Estimates, from a fitted model

# ML-estimated Young's modulus [GPa]; ML-estimated θ_D [kelvins]
Ti$_{0.65}$Ta$_{0.11}$V$_{0.06}$Fe$_{0.18}$C = 431 790
Re$_{0.98}$Pt$_{0.02}$ = 460 417
C$_{7}$Ge$_{3}$HfZr$_{9}$ = 289 551
CaCu$_{7}$O$_{26}$Os$_{4}$V$_{4}$ = 185 474
La2SrY2O7 (I4/mmm) = 160 426
Mo$_{2}$Nd$_{2}$O$_{19}$Pr$_{4}$Ti$_{2}$ = 141 398
Dy$_{5}$Fe$_{4}$Mg$_{5}$Sc$_{12}$Si$_{6}$ = 120 367
LaAl$_{0.53}$Ni$_{4.47}$ = 156 366
NbO$_{7}$Yb$_{3}$ = 197 417
Ti$_{1.32}$Ni$_{2}$Sn$_{1.68}$ = 160 348
SmFe2Ge1.85Si0.15 = 139 347
Ag$_{2}$Se$_{0.97}$S$_{0.03}$ = 34.9 154
Ti$_{0.04}$V$_{0.96}$Co (Fm$\bar{3}$m) = 197 423
GePt$_{3}$ = 160 237
Fe$_{0.12}$Mn$_{0.88}$Ge$_{0.91}$ = 182 429
Zr$_{0.33}$Ce$_{0.67}$N$_{0.935}$ = 228 428
HfC$_{0.873}$O$_{0.097}$ = 434 535
Cu$_{4}$Zn$_{3}$ = 114 327
Ba$_{0.2}$Ca$_{0.8}$V$_{2}$F$_{12}$ = 31.4 275
Ge2TeN2 = 91 309
Pr4Mo3As2O19 = 111 374
CaCo0.01Rh1.99 = 139 298
GeMo = 271 483
Zr0.7Nb0.3C = 447 716
BRb$_{3}$Se$_{3}$ = 15.9 133
Lu$_{3}$O$_{7}$Ta = 217 407
As$_{12}$Rb$_{5}$Ru$_{16}$Zr$_{3}$ = 109 253
Fe$_{4}$HoIn$_{8}$ = 112 265
CoGeTi = 217 429
As$_{3}$BrNa$_{4}$ = 29.7 236
Ba3Co2O6 = 108 303
Ba0.92Ni4Sb8.7Sn3.3 = 109 263